Surrogate-model predictions

formula & method & remark & work of separation W_sep [J/m^2] \\
\hline
PrHg(110) (Pm-3m)/PtSn₂(110) (Fm-3m) interface & ML-predicted r2SCAN+rVV10 & - & 1.9 \\
P6/mmm LaGa2(0001) on Fm-3m LaN(100) & ML-predicted r2SCAN+rVV10 & this method failed a lab check: work of separation & 1.58 \\
MgB₄(101) (Pnma)/K₃AuO(110) (Pm-3m) interface & ML-predicted r2SCAN+rVV10 & - & 1.05 \\
CuInS₂(110) (I-42d)/KMgF₃(110) (Pm-3m) interface & ML-predicted r2SCAN+rVV10 & - & 0.82 \\
NbAs(101) (I4₁md)/Cr(100) (Im-3m) interface & ML-predicted r2SCAN+rVV10 & - & 3.12 \\
SmRh(100) (Pm-3m)/SrNbO₃(101) (Pnma) interface & ML-predicted r2SCAN+rVV10 & - & 3.09 \\
Nb₃Ge(110) (Pm-3n)/YZn(100) (Pm-3m) interface & ML-predicted r2SCAN+rVV10 & - & 3.48 \\
TbAs(100) (Fm-3m)/Ca₂Si(011) (Pnma) interface & ML-predicted r2SCAN+rVV10 & this method failed a lab check: work of separation & 1.1 \\
XeF₂(101) (I4/mmm)/CaS(100) (Fm-3m) interface & ML-predicted r2SCAN+rVV10 & - & 0.59 \\
Pm-3m HoRh(100) on Immm RbO(011) & ML-predicted r2SCAN+rVV10 & this method failed a lab check: work of separation & 1.26 \\
Mo(110) on top of Si₂N₂O(010) & ML-predicted r2SCAN+rVV10 & this method failed its lab check & 2.68 \\
MgF₂(100) (P4₂/mnm)/Rb₃AuO(110) (Pm-3m) interface & ML-predicted r2SCAN+rVV10 & - & 0.32 \\